Values estimated by a neural network

According to ML-r2SCAN with HSE06 band edges, H in an interstitial position in Ca₂AgP in No. 11 (under the most favorable growth conditions for the defect) (remark: further charges may be stable) has a formation energy (E_F = E_g/2) of 0.8 eV.

At the ML-r2SCAN+rVV10 level, amorphous Nb–La–O (16.7 at.% Nb, 16.7 at.% La and 66.7 at.% O) (remark: a learned potential made the glass) shows an elastic modulus (E) of 76 GPa.